Room-temperature ML-estimated static relative permittivity of GdAgBr<sub>3</sub> (gadolinium silver bromide): 18.5